Estimated by a model fitted to DFT

Calculations on tetragonal Nb₄N₅ (001)/cubic BAs (100) with ML-estimated r2SCAN+rVV10 (remark: this method failed a lab check: work of separation) yield an ideal work of separation (W_sep) of 2.4 J/m².
With ML-estimated r2SCAN+rVV10, we obtain for Cmcm CrB(010) on P4/nmm SmSF(001) (remark: this method failed a lab check: work of separation) an ideal work of separation (W_sep) of 2.01 J/m².
Calculations on the NiAl (110)/TiAl-terminated antiperovskite-structured Ti₃AlC (001) interface with ML-estimated r2SCAN+rVV10 (remark: this method has passed no lab check, and failed one on pairs that react) yield a separation work of 3.03 J/m².
With ML-estimated r2SCAN+rVV10, we obtain for rhombohedral CsGeI₃ (112̄0)/cubic AgBr (100) an ideal work of separation (W_sep) of 0.3 J/m².
Calculations on Fm-3m Pd(110) on P21/c As2Se3(010) with ML-estimated r2SCAN+rVV10 (remark: this method failed a lab check: work of separation) yield an ideal work of separation (W_sep) of 2.18 J/m².
With ML-estimated r2SCAN+rVV10, we obtain for P63/mmc Lu(10-11) on Fm-3m Pt(110) an ideal work of separation (W_sep) of 5.95 J/m².
Calculations on Im-3m Nb(110) on Pm-3m BaNbO3(100) with ML-estimated r2SCAN+rVV10 yield an ideal work of separation (W_sep) of 2.78 J/m².
Calculations on rhombohedral Zr₃O (112̄3)/hexagonal Be (0001) with ML-estimated r2SCAN+rVV10 yield an ideal work of separation (W_sep) of 3.54 J/m².
With ML-estimated r2SCAN+rVV10, we obtain for orthorhombic FeAs₂ (010)/orthorhombic AlInN₂ (100) [wurtzite (11-20)] an ideal work of separation (W_sep) of 1.58 J/m².
Calculations on hexagonal NbSi₂ (0001)/rhombohedral CsICl₂ (011̄2) with ML-estimated r2SCAN+rVV10 (remark: this method failed a lab check: work of separation) yield an ideal work of separation (W_sep) of 1.06 J/m².
With ML-estimated r2SCAN+rVV10, we obtain for hexagonal Os (0001)/cubic Co (111) an ideal work of separation (W_sep) of 5.09 J/m².
Calculations on cubic NiSi₂ (110)/cubic Rh₂P (110) with ML-estimated r2SCAN+rVV10 yield an ideal work of separation (W_sep) of 3.45 J/m².
Calculations on trigonal PtSe₂ (0001)/orthorhombic InGaN₂ (010) [wurtzite (10-10)] with ML-estimated r2SCAN+rVV10 (remark: this method failed a lab check: work of separation) yield an ideal work of separation (W_sep) of 0.67 J/m².
With ML-estimated r2SCAN+rVV10, we obtain for cubic HfIr₃ (110)/tetragonal Co₂B (101) an ideal work of separation (W_sep) of 5.26 J/m².
With ML-estimated r2SCAN+rVV10, we obtain for cubic PaN (100)/cubic Pt (111) an ideal work of separation (W_sep) of 4.78 J/m².
Calculations on orthorhombic WP₂ (021)/tetragonal Ta₃B₂ (110) with ML-estimated r2SCAN+rVV10 yield an ideal work of separation (W_sep) of 4.05 J/m².